HfTa₂Ga (space group Cmcm)
functional: ML-r2SCAN
states at the Fermi level: 0.83 per eV per atom